Estimates, from a fitted model

Columns: ML-estimated atomic volume [Å³]; ML-estimated melting point T_m [K]
K3OsC4Br4O2 | 25 680
CsYB$_{3}$O$_{7}$ | 14.0 1400
Na$_{2}$SiNiBi$_{2}$O$_{7}$ | 13.6 1200
Lu$_{2}$Ba$_{3}$WO$_{9}$ | 15.0 2400
Zr$_{0.98}$Hf$_{0.02}$S$_{1.1}$Se$_{0.9}$ | 24 1500
SrMoI4O15 | 15.5 760
Lu2CoSi2 | 17.7 1900
Tl$_{2}$RuSi$_{4}$HO$_{11}$ | 14.2 1200
AlMo$_{2}$ | 15.2 2100
BaTa$_{7}$O$_{9}$ | 12.8 2400
RbNaMoH$_{4}$O$_{6}$ | 13.3 660
Tl2CoSn3Se8 [Fd-3m] | 27 900
Na$_{4}$SeN$_{2}$O$_{2}$ | 16.7 750
Li2Hf3OF12 | 11.6 1200
Li$_{2}$Ga$_{2}$SnSe$_{6}$ | 25 1000
K$_{2}$TaI$_{7}$ | 41 770
Mg$_{2.64}$Fe$_{0.36}$O$_{4}$ [I4$_{1}$/amd] | 10.0 1900
CaNd$_{7}$Sc$_{8}$O$_{24}$ | 12.8 2400
Mo2WN2O10 | 15.0 830
Y$_{3}$Al$_{3}$CoGe$_{2}$ | 19.2 1800
AuSe$_{3}$O$_{9}$F$_{3}$ | 15.0 440
Fe$_{2}$H$_{13}$Ir$_{12}$S$_{2}$ClO$_{6}$ | 10.9 1100
Bi$_{3}$SiC$_{6}$O$_{6}$F$_{17}$ [P2$_{1}$] | 14.6 480
Sr$_{5}$Ti$_{2}$CuSe$_{5}$O$_{7}$ | 18.2 1500